Estimates, from a fitted model

For each compound: ML-estimated C_44 [GPa]; ML-estimated highest Raman-active frequency [wavenumbers]; ML-estimated volume per atom [Å³ per atom]; ML-estimated Debye temperature [kelvins]
NiRh8 is 163 240 13.53 446
Ca0.12Al1.98Si1.5Mn2.43Fe0.47Ge1.5O12 is 82 990 10.29 633
Mo5P2Sn is 104 430 15.20 385
Ta0.3W0.7 is 121 220 16.52 340
ordered Mg0.25Hg0.75Te0.5Se0.5 is 17.0 270 30.2 149
AgI10P3 is 7.0 350 37.9 104
BaF3Na is 28.7 340 15.58 352
MgTe12 is 16.0 210 33.2 160
Pt3Ru is 131 190 14.66 312
La0.5Al0.5OBr is 19.4 740 20.3 272
SeS3 is 7.8 450 25.5 168
BrH6O4Tb is 18.0 3500 10.90 308
ZrN0.9118C0.0282 is 148 530 12.07 572
Fe0.89Al0.11 is 122 350 12.11 431
Ge0.72Al0.28 is 40.9 320 19.73 339
Ho2Pt is 31.1 170 24.2 186
Br6PtRb2 is 8.4 240 31.6 124
CCl2 is 3.31 1100 23.4 168
Cu2GeLa is 27.0 210 19.26 262
BGaO4 is 28.8 1500 11.74 463
In2O12Si3Sr3 is 68 950 12.51 525
P0.06As0.94 is 18.1 360 22.6 246
GdGePd is 57 220 19.62 258
Gd4Si3 is 40.7 300 24.3 283